Compound	Space group	Case	Functional	Result
CoRhAg2(110) slab	Fm-3m	-	ML-r²SCAN	r²SCAN adsorption energy of O 0.30 eV
CaMgB4(11-20) slab	P6/mmm	-	ML-r²SCAN	r²SCAN adsorption energy of C 2.05 eV
CaAg6Zn6(010) slab	Immm	-	ML-RPBE	N adsorption energy (RPBE) 0.71 eV
La6RuIr2Pt(01-12) slab	R3	-	ML-RPBE	H adsorption energy (RPBE) -0.56 eV
HfTiSn	P4/nmm	(001) surface	ML-RPBE	RPBE adsorption energy of CH3 0.58 eV
La2VSbO8(-111) slab	P-1	-	an ML model of the study of adsorption in HSE06+D4 (starting from r2SCAN's structures)	ΔE_ads(OH) at the HSE06-D4 level 1.57 eV
calcium monophosphide(0001) slab	R-3m	-	ML-r²SCAN	CO adsorption energy (r2SCAN) -0.86 eV
LaV6Te8(11-20) slab	R-3	-	ML-r²SCAN	r²SCAN adsorption energy of O -1.38 eV
Sc4InSn2Te7(001) slab	I4/mmm	-	an ML model of the study of adsorption in HSE06+D4 (starting from r2SCAN+rVV10's structures)	ΔE_ads(CO) at the HSE06-D4 level -0.45 eV
terbium(III) selenide(010) slab	Fddd	-	an ML model of the study of adsorption in HSE06+D4 (starting from r2SCAN+rVV10's structures)	ΔE_O* (HSE06+D4) 1.08 eV
pyrite-type palladium diselenide(100) slab	-	-	ML-r²SCAN	r²SCAN adsorption energy of S 0.65 eV
Ti2VZn(210) slab	Fm-3m	-	an ML model of the study of adsorption in HSE06+D4 (starting from r2SCAN's structures)	ΔE_ads(CO) at the HSE06-D4 level -3.38 eV
YZrCu6	Pmm2	(312) surface	an ML model of the study of adsorption in HSE06 (starting from r2SCAN's structures)	S adsorption energy (HSE06) -2.91 eV
Cu29Be3Sn4(001) slab	Cm	-	an ML model of the study of adsorption in HSE06 (starting from r2SCAN+rVV10's structures)	H adsorption energy (HSE06) -0.10 eV
Rb3AlCdGe3AsS7(11-20) slab	R3m	-	an ML model of the study of adsorption in HSE06 (starting from r2SCAN+rVV10's structures)	S adsorption energy (HSE06) -0.26 eV
ThNi2Ge2(101) slab	I4/mmm	-	ML-BEEF-vdW, on RPBE's structures	BEEF-vdW adsorption energy of CO -1.39 eV
Be3Al10Si5Hg2As20(123) slab	I-4	-	an ML model of the study of adsorption in HSE06 (starting from r2SCAN's structures)	HSE06 adsorption energy of CO -0.67 eV
Ni7Mg3(11-2) slab	C2/m	-	ML-RPBE	O adsorption energy (RPBE) -0.56 eV
Zr2Bi(131) slab	C2/m	-	ML-r²SCAN	r²SCAN adsorption energy of O -3.21 eV
W3N2(001) slab	Cm	-	an ML model of the study of adsorption in HSE06+D4 (starting from r2SCAN's structures)	ΔE_O* (HSE06+D4) -1.20 eV
Ba2Ir2In3(100) slab	C2/m	-	ML-r²SCAN	r²SCAN adsorption energy of O -1.27 eV
Pd3Ti	I4/mmm	(112) surface	an ML model of the study of adsorption in HSE06 (starting from r2SCAN+rVV10's structures)	HSE06 adsorption energy of CO -1.43 eV
Y	P63/mmc	(10-11) surface	ML-RPBE	C adsorption energy (RPBE) 0.95 eV
Cu2MgPbS4	I-42m	(102) surface	an ML model of the study of adsorption in HSE06+D4 (starting from r2SCAN's structures)	ΔE_H* (HSE06+D4) -0.69 eV